Estimated by a model fitted to DFT

cubic MgAl2O4(110) on hexagonal BaNiO3(11-20) by ML-estimated r2SCAN+rVV10 → work of separation 1.19 J/m²
Rh(111) on V-ended VB2(0001) (aluminium diboride structure) by ML-estimated r2SCAN+rVV10 (remark: this method has passed no lab check, and failed one on pairs that react) → work of separation 6.19 J/m²
Fm-3m YSe(100) on Pnnm NiSb2(101) by ML-estimated r2SCAN+rVV10 → work of separation 1.44 J/m²
hexagonal SrAg5(10-10) on rock-salt HoS(100) by ML-estimated r2SCAN+rVV10 → work of separation 1.34 J/m²
tetragonal TiAl3(101) on cubic Cs2PtCl6(110) by ML-estimated r2SCAN+rVV10 (remark: this method failed a lab check: work of separation) → work of separation 1.36 J/m²
tetragonal W2B(101) on orthorhombic Pd3B(001) by ML-estimated r2SCAN+rVV10 → work of separation 4.56 J/m²
Ccce AuSn4(010) on Pm-3m SrHg(110) by ML-estimated r2SCAN+rVV10 → work of separation 1.33 J/m²
η′-Cu6Sn5(001) on orthorhombic HfSi2(021) by ML-estimated r2SCAN+rVV10 → work of separation 1.91 J/m²
C15 YPt2(110) on tetragonal V3B2(100) by ML-estimated r2SCAN+rVV10 → work of separation 4.31 J/m²
trigonal Ta2C(0001) on monoclinic GaTe(20-1) by ML-estimated r2SCAN+rVV10 (remark: this method failed a lab check: work of separation) → work of separation 1.32 J/m²
Pm-3m TbMg(100) on Fd-3m LuIr2(110) by ML-estimated r2SCAN+rVV10 → work of separation 3.9 J/m²
orthorhombic Mo2C(101) on tetragonal Mo5Si3(110) by ML-estimated r2SCAN+rVV10 → work of separation 4.24 J/m²
cubic TiN(100) on cubic FeRh(100) by ML-estimated r2SCAN+rVV10 → work of separation 3.99 J/m²
Pd(001)/Ti-terminated 211 MAX-type Ti2SnC(0001) interface by ML-estimated r2SCAN+rVV10 (remark: this method has passed no lab check, and failed one on pairs that react) → work of separation 5.62 J/m²
P63/mmc Dy(10-10) on Fm-3m LaMg3(100) by ML-estimated r2SCAN+rVV10 → work of separation 1.91 J/m²
Fm-3m Al(100) on Cmcm ZrSi(010) by ML-estimated r2SCAN+rVV10 → work of separation 2.4 J/m²
cubic ScPd3(100) on cubic CdS(100) by ML-estimated r2SCAN+rVV10 (remark: this method failed a lab check: work of separation) → work of separation 2.49 J/m²
P63/mmc Ru(0001) on P63/mmc Nb2AlC(10-10) by ML-estimated r2SCAN+rVV10 → work of separation 3.11 J/m²
P-AuBr(001) on monoclinic Bi2O3(010) by ML-estimated r2SCAN+rVV10 → work of separation 0.17 J/m²
Pm-3m ScAl3(110) on Cmcm SrSn(010) by ML-estimated r2SCAN+rVV10 → work of separation 1.03 J/m²
P4/nmm ZrS(001) on Fm-3m HfC(100) by ML-estimated r2SCAN+rVV10 → work of separation 1.01 J/m²
P6/mmm LaGa2(0001) on P63/mmc Na3P(0001) by ML-estimated r2SCAN+rVV10 (remark: this method failed a lab check: work of separation) → work of separation 0.92 J/m²
rock-salt LaBi(100) on cubic PbS(100) by ML-estimated r2SCAN+rVV10 (remark: this method failed a lab check: work of separation) → work of separation 0.77 J/m²
orthorhombic SrRuO3(100) on ilmenite-type CaSnO3(10-14) by ML-estimated r2SCAN+rVV10 (remark: this method failed a lab check: work of separation) → work of separation 1.92 J/m²
cubic SrPd2(100) on orthorhombic SrHfO3(010) by ML-estimated r2SCAN+rVV10 (remark: this method failed a lab check: work of separation) → work of separation 1.48 J/m²
tetragonal CuBSe2(110) on ferroelectric orthorhombic HfO2(110) by ML-estimated r2SCAN+rVV10 → work of separation 1.06 J/m²
orthorhombic Ru2Si(001) on orthorhombic GeAsSe(001) by ML-estimated r2SCAN+rVV10 (remark: this method failed a lab check: work of separation) → work of separation 1.47 J/m²
Cmcm CaAg(010) on Cmcm BaZnOS(010) by ML-estimated r2SCAN+rVV10 (remark: this method failed a lab check: work of separation) → work of separation 0.63 J/m²
cubic RhSi(110) on cubic LaPt2(110) by ML-estimated r2SCAN+rVV10 → work of separation 3.08 J/m²
monoclinic NbAs2(20-1) on orthorhombic Bi2TeO6(110) by ML-estimated r2SCAN+rVV10 (remark: this method failed a lab check: work of separation) → work of separation 1.36 J/m²
PbFCl-type BaHCl(001) on tetragonal Sr4As2O(001) by ML-estimated r2SCAN+rVV10 → work of separation 0.24 J/m²
hexagonal La(0001) on hexagonal ZnS(0001)A by ML-estimated r2SCAN+rVV10 (remark: this method failed a lab check: work of separation) → work of separation 1.8 J/m²